Calculated results with some random noise added

| Crystal | Symmetry | Case | Method | Remark | Result |
|---|---|---|---|---|---|
| monoclinic gallium oxide | - | S_O-Hᵢ associate | approximate DFT-HSE06 | at or just beyond a band edge in HSE06 | (+/-) transition level above the valence band 4.76 eV |
| monoclinic hafnium oxide | - | Ti_Hf-Y_Hf associate | approximate DFT-HSE06 | - | (2-/3-) triple acceptor level above the valence band 5.62 eV |
| BN | F-43m | vacancy of B next to a vacancy of N | approximate DFT-HSE06 | - | (-/2-) double acceptor level above the valence band 3.19 eV |
| diamond cubic Si | Fd-3m | Se on Si's site next to interstitial Ni | approximate DFT-HSE06 | - | (2+/+) double donor level above the valence band 0.85 eV |
| alpha-quartz SiO2 | P3221 | interstitial F next to interstitial H | approximate DFT-HSE06 | - | (+/0) donor level above the valence band 0.46 eV |
| corundum (alumina) | - | Y_Al-V_Al associate | approximate DFT-HSE06 | Y_Al–v_Al(+2) can rearrange into a lower defect; the host may rearrange around Y_Al–v_Al(+2); Y_Al–v_Al(+1) can rearrange into a lower defect; the host may rearrange around Y_Al–v_Al(+1); Y_Al–v_Al can rearrange into a lower defect | (2+/+) double donor level above the valence band 1.51 eV |